Machine-learning estimates for known or invented materials (not simulated directly)

| formula | space group | system | method | remark | result |
|---|---|---|---|---|---|
| orthorhombic V2CO6 | Pnnm, no. 58 | - | ML-r2SCAN | - | heat of formation -2.10 eV/atom |
| Ti2OP2 | P-1 | As on P's site, in the growth that favours it most | ML-r2SCAN with HSE06 band edges | further charges may be stable | formation energy with the Fermi level at midgap 0.25 eV |
| In0.1875Al0.375Ga0.4375N/Ga0.9375Al0.0625N on In0.0625Al0.9375N(0001) | - | - | ML-HSE06 + spin-orbit coupling | this method failed a lab check | conduction band step from In0.1875Al0.375Ga0.4375N to Al0.0625Ga0.9375N 0.22 eV |
| tetragonal Mg2OSe (103) | P4/nmm, no. 129 | from the bulk band edges | ML-r2SCAN | - | E_vac − E_VBM 5.17 eV |
| non-crystalline (SnO2)0.5(GeO2)0.31(WO3)0.19 | - | - | ML-r2SCAN+rVV10 | a learned potential made the glass | Young's modulus E 77 GPa |
| hexagonal ZnPdGa2Te5 | P63/mmc, no. 194 | - | ML-r2SCAN | - | bulk modulus B0 31.1 GPa |
| InP/GaAs0.8125Sb0.1875 on GaAs(110) | - | - | ML-HSE06 + spin-orbit coupling | this method failed a lab check | conduction band step from InP to GaAs0.8125Sb0.1875 0.15 eV |
| triclinic Cd2V2O7 | P-1, no. 2 | - | ML-r2SCAN | - | ε_elec from r2SCAN 4.49 |